Estimated by a model fitted to DFT

formula  theory  remark  result
film of RuO2 (110) on KInTe2 (211)  surrogate r2SCAN+rVV10  this method failed a lab check: work of separation  work of interfacial separation 0.96 J/m2
film of WC (10-11) on BaAgP (0001)  surrogate r2SCAN+rVV10  this method failed a lab check: work of separation  work of interfacial separation 0.83 J/m2
film of SrPd5 (10-10) on HfRu (110)  surrogate r2SCAN+rVV10  -  work of interfacial separation 4.36 J/m2
film of Ta5Ge3 (110) on Sr2SnS4 (010)  surrogate r2SCAN+rVV10  this method failed a lab check: work of separation  work of interfacial separation 1.96 J/m2
film of Co2MnGa (111) on BaTe2 (101)  surrogate r2SCAN+rVV10  this method failed a lab check: work of separation  work of interfacial separation 2.24 J/m2
Fm-3m Ni(100) on P63/mmc Zr2InN(10-10)  surrogate r2SCAN+rVV10  -  work of interfacial separation 2.64 J/m2
film of CrSBr (001) on Ba4Ta2O9 (10-10)  surrogate r2SCAN+rVV10  -  work of interfacial separation 0.23 J/m2
film of Ta2Se3 (10-1) on Nb2Se (100)  surrogate r2SCAN+rVV10  -  work of interfacial separation 1.07 J/m2
film of TaB (111) on Ti5Si3 (10-11)  surrogate r2SCAN+rVV10  -  work of interfacial separation 4.69 J/m2
Fm-3m ZrN(100) on I4/mmm Ba2ZnN2(101)  surrogate r2SCAN+rVV10  this method failed a lab check: work of separation  work of interfacial separation 1.12 J/m2
Fm-3m BaSe(100) on Pnma PbCl2(100)  surrogate r2SCAN+rVV10  -  work of interfacial separation 0.36 J/m2
NiAl (110)/SiC (110) (zinc blende type) interface  surrogate r2SCAN+rVV10  this method failed its lab check  work of separation (WoS) 2.85 J/m2